Calculated results with some random noise added

approximate HSE06 predicts that an Al-for-Zn substitution complexed with a Cl-for-O substitution (Al_Zn–Cl_O) in B4 ZnO has a binding energy (positive if they attract) (Fermi level at mid-gap) of -0.73 eV.

approximate HSE06 gives a N-for-O substitution complexed with a Ti-for-Hf substitution (N_O–Ti_Hf) in monoclinic HfO2 in P21/c (remark: the host may rearrange around N_O(+3)) a binding energy (positive if they attract) (N_O(+3) + Ti_Hf(0) → N_O–Ti_Hf(+3)) of 1.21 eV.

approximate HSE06 predicts that F on C's site next to N on C's site in 4H-SiC in P63mc has a binding energy (positive if they attract) (Fermi level at mid-gap) of 0.08 eV.

approximate HSE06 predicts that a N-for-As substitution complexed with a Si-for-As substitution (N_As–Si_As) in cubic GaAs has a binding energy (positive if they attract) (N_As(0) + Si_As(-1) → N_As–Si_As(-1)) of 0.3 eV.

approximate HSE06 predicts that an Al-for-Si substitution complexed with an O-site vacancy (Al_Si–V_O) in zircon-type ZrSiO4 has a binding energy (positive if they attract) (Al_Si(-1) + v_O(+2) → Al_Si–v_O(+1)) of 1.26 eV.

approximate HSE06 gives F on O's site next to a vacancy of Ga in beta-Ga2O3 in C2/m (remark: v_Ga can rearrange into a lower defect) a binding energy (positive if they attract) (F_O(+1) + v_Ga(-3) → F_O–v_Ga(-2)) of 1.68 eV.

approximate HSE06 gives a vacancy of O next to a vacancy of O in cubic Y2O3 in Ia-3 a binding energy (positive if they attract) (Fermi level at mid-gap) of -0.56 eV.

approximate HSE06 gives a La-site vacancy complexed with the H interstitial (V_La–H_i) in rhombohedral LaAlO3 (remark: the host may rearrange around v_La–H_i(+1)) a binding energy (positive if they attract) (v_La(0) + H_i(+1) → v_La–H_i(+1)) of 1.83 eV.

approximate HSE06 predicts that a Cd-for-Ga substitution complexed with a Mg-for-Ga substitution (Cd_Ga–Mg_Ga) in wurtzite GaN in P63mc has a binding energy (positive if they attract) (Cd_Ga(-1) + Mg_Ga(-1) → Cd_Ga–Mg_Ga(-2)) of -0.69 eV.

approximate HSE06 gives a N-for-O substitution complexed with a Ti-for-Hf substitution (N_O–Ti_Hf) in HfZrO4 in Pc (an ordered alloy) (remark: the host may rearrange around N_O–Ti_Hf(+5); the host may rearrange around N_O(+5); N_O(+5) may not be converged) a binding energy (positive if they attract) (N_O(+5) + Ti_Hf(0) → N_O–Ti_Hf(+5)) of 1.2 eV.

approximate HSE06 predicts that Bi on Si's site next to interstitial C in diamond cubic Si in Fd-3m has a binding energy (positive if they attract) (Fermi level at the valence band's top) of -0.2 eV.

approximate HSE06 predicts that a N-for-O substitution complexed with a Si-for-Al substitution (N_O–Si_Al) in alpha-Al2O3 has a binding energy (positive if they attract) (N_O(-1) + Si_Al(-1) → N_O–Si_Al(-2)) of 0.77 eV.

approximate HSE06 predicts that an As-for-Si substitution complexed with an O-site vacancy (As_Si–V_O) in low quartz (SiO2) has a binding energy (positive if they attract) (As_Si(0) + v_O(0) → As_Si–v_O(0)) of 1.96 eV.

approximate HSE06 gives a substitutional Ga dopant complexed with a substitutional In dopant (Ga_Ge–In_Ge) in diamond-cubic Ge in Fd-3m a binding energy (positive if they attract) (Fermi level at the valence band's top) of -0.07 eV.

approximate HSE06 predicts that an Al-for-Zr substitution complexed with a Hf-for-Zr substitution (Al_Zr–Hf_Zr) in monoclinic ZrO2 in P21/c has a binding energy (positive if they attract) (between neutral defects) of -0.27 eV.

approximate HSE06 gives an O-for-N substitution complexed with an O-for-N substitution (O_N–O_N) in beta-Si3N4 in P63/m a binding energy (positive if they attract) (Fermi level at mid-gap) of -0.65 eV.

approximate HSE06 predicts that Ga on Al's site next to Li on Al's site in wurtzite AlN in P63mc has a binding energy (positive if they attract) (Fermi level at the conduction band's bottom) of 0.01 eV.

approximate HSE06 predicts that a Na-for-Ca substitution complexed with a Ca-site vacancy (Na_Ca–V_Ca) in CaF2 in Fm-3m (remark: the host may rearrange around Na_Ca–v_Ca(-1); the host may rearrange around v_Ca(0)) has a binding energy (positive if they attract) (Na_Ca(-1) + v_Ca(0) → Na_Ca–v_Ca(-1)) of 1.04 eV.

approximate HSE06 gives a Sn-for-In substitution complexed with the F interstitial (Sn_In–F_i) in InGaZnO4 in P2/m (an ordered alloy) (remark: Sn_In–F_i(+1) is lower with its parts further apart; the host may rearrange around Sn_In–F_i(+1); Sn_In–F_i can rearrange into a lower defect; F_i can rearrange into a lower defect) a binding energy (positive if they attract) (Sn_In(+1) + F_i(0) → Sn_In–F_i(+1)) of -0.6 eV.

approximate HSE06 gives a B antisite on the N site complexed with a B antisite on the N site (B_N–B_N) in h-BN a binding energy (positive if they attract) (between neutral defects) of 3.11 eV.